Rough figures, taken from calculations and perturbed at random

Task: estimate the approximate HSE06 result for substitutional Al on the Y site as a nearest neighbour of the O monovacancy in bixbyite Y2O3.
Answer: energy gain upon Al_Y(0) + v_O(0) → Al_Y–v_O(0) 0.54 eV

Q: What does approximate HSE06 give for Al on Ti's site next to a vacancy of O in rutile TiO2 in P42/mnm (remark: sensitive to the host's soft mode)?
A: The binding energy of the pair in charge state 0 is -0.08 eV.

Task: estimate the approximate HSE06 result for Si on Hf's site next to Y on Hf's site in m-HfO2.
Answer: charge-conserving binding energy for Si_Hf(+1) + Y_Hf(-1) → Si_Hf–Y_Hf(0) 0.44 eV

Task: estimate the approximate HSE06 result for the Si_Zr-V_O complex in m-ZrO2 (remark: some electrons of Si_Zr(-2) may be the host's own).
Answer: energy lowering upon pairing, Si_Zr(-2) + v_O(0) → Si_Zr–v_O(-2) 0.51 eV

Q: What does approximate HSE06 give for Cl on the O site paired with substitutional Cu on the Zn sublattice in wurtzite ZnO?
A: The binding energy, neutral complex from neutral partners is 0.53 eV.

Task: estimate the approximate HSE06 result for a complex of carbon replacing a boron atom and a boron vacancy in BN in F-43m.
Answer: binding energy (positive if they attract) (Fermi level at the valence band's top) -0.17 eV

Q: What does approximate HSE06 give for substitutional Ca on the Ga site and an empty Ga lattice site on neighbouring sites in β-Ga2O3 in C2/m (remark: Ca_Ga–v_Ga(0) can rearrange into a lower defect; Ca_Ga–v_Ga can rearrange into a lower defect; v_Ga can rearrange into a lower defect)?
A: The neutral binding energy is 1.93 eV.

Task: estimate the approximate HSE06 result for Be on Ga's site next to Si on Ga's site in wurtzite GaN.
Answer: binding energy associated with Be_Ga(-1) + Si_Ga(+1) → Be_Ga–Si_Ga(0) -0.13 eV

Task: estimate the approximate HSE06 result for a single Ga atom replacing Si with the C interstitial as its nearest neighbour in diamond cubic Si in Fd-3m.
Answer: binding energy for all-neutral constituents 0.76 eV

Task: estimate the approximate HSE06 result for the H_i-H_i complex in wurtzite AlN.
Answer: neutral complex dissociation energy 3.23 eV

Q: What does approximate HSE06 give for the Si_Al-Zr_Al complex in α-Al2O3?
A: The binding energy in the neutral charge state is 2.57 eV.

Task: estimate the approximate HSE06 result for P on the Si site beside Hf at a Si site in alpha-quartz SiO2 in P3221.
Answer: binding energy for all-neutral constituents 0.14 eV

Task: estimate the approximate HSE06 result for the nearest-neighbour pair of substitutional Be on the In site and substitutional Be on the In site in zinc-blende InP (remark: the host may rearrange around Be_In–Be_In(0)).
Answer: stabilization energy of the pair in Be_In(-1) + Be_In(-1) + 2 h⁺ → Be_In–Be_In(0) 0.16 eV

Task: estimate the approximate HSE06 result for Mg substituting for Hf directly beside a single Mg atom replacing Hf in Hf0.5Zr0.5O2 in hafnia's polar orthorhombic form, with Hf and Zr in alternate (001) planes (remark: the host may rearrange around Mg_Hf–Mg_Hf(0); the host may rearrange around Mg_Hf(0)).
Answer: binding energy of the neutral pair 2.1 eV

Task: estimate the approximate HSE06 result for the nearest-neighbour pair of C occupying one Si site and a single O interstitial in β-Si3N4 (remark: C_Si–O_i(-4) can rearrange into a lower defect; some electrons of C_Si–O_i(-4) may be the host's own; C_Si–O_i(-4) may not be converged; C_Si–O_i can rearrange into a lower defect; the host may rearrange around O_i(-2)).
Answer: pair binding energy (C_Si(-2) + O_i(-2) → C_Si–O_i(-4)) -1.06 eV

Q: What does approximate HSE06 give for Sc occupying one Ti site paired with the Sr vacancy at nearest-neighbour distance in tetragonal SrTiO3 (remark: sensitive to the host's soft mode; the perfect host can distort, which the reference lacks)?
A: The binding energy (positive if they attract) (Sc_Ti(-1) + v_Sr(-2) → Sc_Ti–v_Sr(-3)) is -0.16 eV.

Task: estimate the approximate HSE06 result for a P_Te substitution next to P on the Te site in ZnTe in F-43m.
Answer: equilibrium binding energy at mid-gap -0.15 eV

Q: What does approximate HSE06 give for the B_Si substitutional defect with substitutional F on the C site as its nearest neighbour in 4H-SiC?
A: The binding energy at E_F = the valence band's top is 2.51 eV.

Task: estimate the approximate HSE06 result for the nearest-neighbour pair of a vacancy on the O sublattice and the Mg vacancy in rock-salt MgO.
Answer: complex binding energy for total charge -1 1.44 eV

Q: What does approximate HSE06 give for Br on Te's site next to a vacancy of Cd in cubic CdTe?
A: The binding energy in the neutral charge state is 1.53 eV.

Q: What does approximate HSE06 give for a complex of tellurium in place of one arsenic atom and a vacancy on the aluminum site in zinc-blende AlAs in F-43m (remark: v_Al can rearrange into a lower defect)?
A: The energy lowering upon pairing, Te_As(+1) + v_Al(-2) → Te_As–v_Al(-1) is 1.69 eV.